Estimates, from a fitted model

# ML-estimated band gap E_g [electron volts]
Al0.75In0.25P 2.40
Ag2PtSe3 0.54
LiBaCO3F [P-6m2] 6.62
BaIn2Te4 1.52
Cs0.96Rb0.04YbBr3 2.62
Rb2GaAgIr3Br15 1.94
Cs19Cd2.1Fe4.9H19C4Se19N4 1.78
SrZnSnTe4 0.89
cesium cadmium triiodide 3.25
Mg2PbSe4 1.33
Sr4Pd2CoO9 [P321] 1.29
Cs2AgBi0.17Sb0.83Br6 2.14
TeSO4 [P1] 3.88
Rb0.9H0.1TmS2O8 7.50
Li2WSeO6 4.36
Pr4S2.1Se0.9O4 2.55
Dy3Al0.5Ge0.94Si0.06S7 2.55
CsEu5Cd4Te12 1.16
Cd0.9Zn0.1Te0.97Se0.03 1.54
SnS1.49Se0.51 1.82
SrGa1.6Al0.4S4 3.99
CuNi(CO)4 2.40
lithium indium diphosphate 5.46
CdInS3 2.20